According to an ML model of the study of a defect (r²SCAN+rVV10, against HSE06's band edges), the H_{i} defect in trigonal lead borophosphate (PbBPO5) (P3_121, No. 152) (remark: further charges may be stable) has a formation energy of the defect with the Fermi level at mid-gap, under growth conditions that favour it of 1.36 eV.
According to ML-r²SCAN+rVV10 with HSE06 band edges, the V_{Zr} defect in tetragonal ZrTe4 (I4_1/a, No. 88) (under the most favorable growth conditions for the defect) (remark: further charges may be stable) has a midgap formation energy of 1.20 eV.
At the ML model of the study of a defect (r²SCAN, against HSE06's band edges) level, Tb on Ti's site in Li2Ga2TiGeO8 (P2221) (remark: further charges may be stable) shows a formation energy of the defect with the Fermi level at mid-gap, under growth conditions that favour it of 2.18 eV.
According to an ML model of the study of a defect (r²SCAN+rVV10, against HSE06's band edges), the V_{Te} defect in tetragonal AgScTe2 (P-42_1m, No. 113) (remark: further charges may be stable) has a formation energy of the defect with the Fermi level at mid-gap, under growth conditions that favour it of 2.53 eV.
According to ML-r²SCAN with HSE06 band edges, Te vacancy in Zn8Hg2Te8SeS (P63) (in the growth that favours it most) (remark: further charges may be stable) has a midgap formation energy of 1.73 eV.
According to ML-r²SCAN with HSE06 band edges, the N_{W} defect in orthorhombic W2Y2LaN7 (Cmc2_1, No. 36) (under the most favorable growth conditions for the defect) (remark: further charges may be stable) has a midgap formation energy of 6.05 eV.
At the ML-r²SCAN+rVV10 with HSE06 band edges level, the V_{S} defect in orthorhombic CoCs2S2 (Ibam, No. 72) (under the most favorable growth conditions for the defect) (remark: further charges may be stable) shows a midgap formation energy of 1.54 eV.
At the ML-r²SCAN+rVV10 with HSE06 band edges level, the Se_{i} defect in monoclinic HfGaSe3 (C2/m, No. 12) (under the most favorable growth conditions for the defect) (remark: further charges may be stable) shows a midgap formation energy of 1.45 eV.
At the ML-r²SCAN with HSE06 band edges level, Li on Ca's site in CaWO4 (I41/a) (in the growth that favours it most) (remark: further charges may be stable) shows a midgap formation energy of 0.56 eV.
According to ML-r²SCAN with HSE06 band edges, the Cl_{i} defect in monoclinic ReWCaCsO8 (P2/c, No. 13) (under the most favorable growth conditions for the defect) (remark: further charges may be stable) has a midgap formation energy of 2.31 eV.
At the ML-r²SCAN with HSE06 band edges level, the S_{Cu} defect in monoclinic Cu3KS2 (C2/m, No. 12) (under the most favorable growth conditions for the defect) (remark: further charges may be stable) shows a midgap formation energy of 1.72 eV.
At the ML-r²SCAN with HSE06 band edges level, the F_{O} defect in monoclinic BIT (under the most favorable growth conditions for the defect) (remark: further charges may be stable) shows a midgap formation energy of -0.31 eV.
At the ML-r²SCAN+rVV10 with HSE06 band edges level, B on Sb's site in FrRbNaSb (P-3m1) (in the growth that favours it most) (remark: further charges may be stable) shows a midgap formation energy of 3.60 eV.
According to ML-r²SCAN with HSE06 band edges, the K_{Pb} defect in rhombohedral octalithium plumbate (Li8PbO6) (R-3, No. 148) (under the most favorable growth conditions for the defect) (remark: further charges may be stable) has a midgap formation energy of 3.29 eV.
At the ML-r²SCAN with HSE06 band edges level, the Cl_{S} defect in monoclinic Sr3B2S6 (C2/c, No. 15) (under the most favorable growth conditions for the defect) (remark: further charges may be stable) shows a midgap formation energy of 1.43 eV.
At the ML-r²SCAN with HSE06 band edges level, the H_{i} defect in tetragonal strontium magnesium molybdenum oxide (Sr2MgMoO6) (I4/m, No. 87) (under the most favorable growth conditions for the defect) (remark: further charges may be stable) shows a midgap formation energy of 0.01 eV.